A fitted model's guesses for possibly hypothetical materials (not calculations).

When amorphous Si73Cr19In8 oxide is calculated with ML-r2SCAN with HSE06's shift (remark: a learned potential made the glass; this method failed a lab check), the estimated Tauc gap energy E$_{T}$ is 4.5 eV. When YZr in Pm-3m is calculated with ML-r2SCAN, the direction-averaged coefficient of linear thermal expansion (CLTE) at 300 K is 9 ppm/K. We ran ML-r2SCAN+rVV10 on the TbPO$_{4}$(100)/TaO$_{2}$(100) interface (remark: this method failed a lab check) and found that its work of separation is 1.3 J/m2. We ran ML-PBEsol on hexagonal Sr$_{4}$Al$_{3}$Ge in P$\bar{6}$ and found that its resistivity ρ at 300 K is 97 μΩ-cm.